Estimated by a model fitted to DFT

compound & symmetry & case & functional & remark & result \\
\hline
zincite (ZnO) & - & interstitial Ni atom adjacent to substitutional B on the Zn site & estimated HSE06 & shallow levels aren't counted & thermodynamic +2/+1 level above the valence band 1.65 eV \\
InGaZnO4 & P2/m & Na_Ga-V_Ga pair, an ordered alloy & surrogate HSE06 & - & binding energy (positive if they attract) (Na_Ga(-2) + v_Ga(-3) → Na_Ga–v_Ga(-5)) -1.85 eV \\
h-BN & - & complex of beryllium on the boron site and an extra, interstitial iron atom & ML-predicted HSE06 & shallow levels aren't counted & ε(+1/0) above the valence band maximum 2.21 eV \\
rutile TiO2 & - & Cr_i^+6 & ML-r2SCAN & - & migration energy 0.89 eV \\
BeO & - & vacancy-assisted C on O sites (with V_O) in the 0 charge state, wurtzite & surrogate r2SCAN & - & migration barrier 3.11 eV \\
monoclinic HfO2 & P21/c & Li interstitial directly beside one F atom in an interstitial position & ML-predicted HSE06 & shallow levels aren't counted & ε(+1/0) above the valence band maximum 1.04 eV \\
β-Ga2O3 & - & Fe on the Ga site paired with substitutional La on the Ga sublattice & ML-estimated HSE06 & - & binding energy associated with Fe_Ga(0) + La_Ga(0) → Fe_Ga–La_Ga(0) 0.1 eV \\
tetragonal ZrO2 & - & Au_int with charge +1 & surrogate r2SCAN & - & energy barrier for diffusion (excluding formation) 1.51 eV \\